# Machine-learning estimates for real and hypothetical materials

ML-r2SCAN+rVV10 predicts that CdIn2S4 (Fd-3m) has a shear modulus of 24 GPa.
ML-DFT-r2SCAN gives ordered Na0.5Li0.5AlPdF6 (No. 15) an estimated band gap of 1.7 eV.
ML-DFT-HSE06 gives CuAl31O48 (R3) a formation energy of -3.0 eV per atom.
ML-DFT-r2SCAN gives the (101) surface of Cs3Sb(S2)4 (I-42m) an ionization potential of 4.5 eV.
ML-r2SCAN with hybrid band edges gives amorphous La2O3 on monolayer MoTe2 (remark: a learned potential made the glass; this method failed a lab check) an electron barrier of 3.2 eV.
ML-DFT-r2SCAN gives Al3B9N4O9S3 (No. 82) a bulk modulus of 130 GPa.
ML-RPBE predicts that the (112) facet of Co3InPt4 (No. 123) has an adsorption energy of C by RPBE of 2.4 eV.
ML-r2SCAN+rVV10 with HSE06 band edges predicts that R-3m GeSb2Te4(0001) on I-42d SiO2(110), fit 2 has a valence offset (film less substrate) of 4.4 eV.